Crystal; Symmetry; Case; Method; Remark; Result
C2 Ge1 Mg4 Se1; P-6m2; -; ML-r2SCAN; -; rigidity modulus 53 GPa
Cu2 S3 Si1 Te1 Zn1; Cm; Mg_{Cu} defect; ML-r²SCAN with HSE06 band edges; further charges may be stable; (+/0) charge transition level above the VBM 1.8 eV
amorphous Si95Sc5 oxide; -; -; an ML model of a learned potential; -; density (d) 2.2 g cm⁻³
ScNi6Ge4; R-3m; neutral Ge vacancy, Ge-rich; ML-r2SCAN; -; E_f 0.8 eV
In0.6875Ga0.3125As0.625P0.375/In0.0625Al0.9375As on GaAs0.75Sb0.25(001); -; -; ML-HSE06 with spin–orbit coupling; this method failed a lab check; VBM of In0.6875Ga0.3125As0.625P0.375 relative to In0.0625Al0.9375As 0.4 eV
Cs1 Te2 Ti1; R-3m; -; ML-r²SCAN+rVV10; -; plasma frequency 1.2 eV
Bi11 Fe8 Ga1 O30; P1; -; ML-r²SCAN, quasi-harmonic to first order; -; direction-averaged linear expansion coefficient α_L(300 K) computed with the r2SCAN functional 9 10⁻⁶/K
V2NiPt5; P4/mmm; -; ML-r2SCAN; without LO-TO splitting; maximum zone-center phonon frequency (no LO-TO splitting) 224 1/cm